Estimates, from a fitted model

ML-estimated band gap [electron volts]
Al2BaSO3: 5.29
Na2K0.7Li0.3Be2F7: 10.03
Sr2.88Ca0.12ReO5Cl2: 1.75
K6CsSb4: 0.73
K3ErP2S8: 3.14
La2Zr0.75Hf0.25Se5: 1.03
Ia-3 In1.9Sn0.1O3: 3.52
In5BaKO9: 3.13
NaGaBr4O12: 4.97
SrCoO2.125S0.375: 1.60
BaFe1.73Co0.06Se3: 0.25
CsSn0.96Ge0.04Br3: 1.80
Be0.2Zn0.8SiAs2: 1.81
BiTe0.3S0.7I: 0.98
Ba3La2Zn3SO8: 3.71
TbHoP2O8: 7.89